# Predictions of a model fitted to DFT for materials that may not exist

When the cubic K2PtCl6(110)/tetragonal BaTiO3(100) interface is calculated with ML-r²SCAN+rVV10 with HSE06 band edges, the valence offset (film less substrate) is -1.00 eV.

When the cubic CsCl(110)/cubic CsF(100) interface is calculated with ML-r²SCAN+rVV10 with HSE06 band edges, the valence offset (film less substrate) is 1.03 eV.

We ran ML-r²SCAN+rVV10 with HSE06 band edges on the cubic Si(100)/monoclinic ScAl3N4(010) [wurtzite (11-20)] interface and found that its valence offset (film less substrate) is 2.75 eV.

We ran ML-r²SCAN+rVV10 with HSE06 band edges on the β-Mg2Si(110)/cubic La2O3(110) interface and found that its valence offset (film less substrate) is 3.65 eV.

We ran ML-r²SCAN+rVV10 with HSE06 band edges on the scheelite HfGeO4(001)/tetragonal BaCu2O2(112) interface and found that its valence offset (film less substrate) is -2.84 eV.

When the monoclinic Cu2SiS3(010)/zircon-type ZrSiO4(100) interface, coincidence cell 2 is calculated with ML-r²SCAN+rVV10 with HSE06 band edges, the valence offset (film less substrate) is 3.92 eV.

We ran ML-r²SCAN+rVV10 with HSE06 band edges on the cubic CaF2(111)/cubic KMgF3(100) interface and found that its valence offset (film less substrate) is -0.25 eV.

When Fm-3m Li2Te(111) on P43212 ZnP2(001) is calculated with ML-r²SCAN+rVV10 with HSE06 band edges, the valence offset (film less substrate) is -0.35 eV.